Values estimated by a neural network for real and hypothetical materials:

[ML-r²SCAN+rVV10] HfPbOx glass (Hf:Pb = 54:46) (remark: a learned potential made the glass): density (d) = 8.81 g/cm³
[ML-r2SCAN] orthorhombic Sc3CuAl3 (Imm2): formation energy = -0.40 eV per atom